According to ML-r²SCAN, a neutral Cu vacancy in Ba2NiCu (space group P21/m) (Cu-rich) has a formation energy of 0.25 eV.
At the ML-r2SCANh level, Y7ZrNb8O32 (space group P1) shows a formation energy of -3.42 eV/atom.
At the ML-HSE level, C12H8N2O6U (space group C2) shows a predicted band gap of 3.87 eV.
At the ML-r2SCAN+rVV10 with HSE06 band edges level, the Ti5Te4(110) [I4/m]/Zn3P2(100) [P4_2/nmc] interface (remark: this method failed a lab check) shows an electron barrier of 0.79 eV.
At the ML-r²SCAN level, the (001) surface of La2Ni4PtSb3 (space group P-4m2) shows a surface energy of 1.22 J/m2.
At the ML-r²SCAN level, the (100) surface of Lu2ZnHfAs4 (space group I4/mmm) shows a surface energy of 0.69 J/m2.
According to ML-HSE06 + spin-orbit coupling, a Ga0.5In0.5P/MgSe heterostructure grown on GaP(001) (remark: this method failed a lab check) has a hole barrier from the first layer into the second of 1.24 eV.
According to ML-r2SCAN+rVV10 with HSE06 band edges, the LaRu2(110) [Fd-3m]/BiGaO3(100) [Pcca] interface (remark: this method failed a lab check) has an electron barrier of 0.37 eV.
At the ML-r²SCAN level, Ti2In5Sn15Sb6 (space group P2_1/c) shows a plasma frequency of 2.07 eV.
At the ML-r2SCAN+rVV10 level, the (11-20) surface of Er3NiGaS7 (space group P6_3) (from the bulk band edges) (remark: 4f levels left out) shows an ionization potential of 4.78 eV.
According to ML-G0W0 with spin-orbit coupling, BaGa2O4 (space group Cm) has a predicted band gap of 5.63 eV.
According to ML-r2SCAN+rVV10 with HSE06 band edges, P-3m1 HfSe2(0001) on Pnma LaAsTe(101) has a valence offset (film less substrate) of -0.74 eV.
According to ML-r2SCAN+rVV10 with HSE06 band edges, the ZrRh3(111) [Pm-3m]/Sb2Te3(0001) [R-3m] interface (remark: this method failed a lab check) has an electron barrier of -0.18 eV.
At the ML-DFT-LDA level, the (301) surface of Nb2H3 (space group Pnma) shows a surface energy of 2.00 J/m2.
At the ML-r²SCAN level, Zr6FeZn5 (space group Immm) shows a plasma frequency of 2.19 eV.
At the ML-r²SCAN level, Ru3Ca on an a-HfSiO4 substrate, with 7 interfacial O atoms per nm² (remark: a learned potential made the glass; this method failed a lab check) shows an effective work function of 3.98 eV.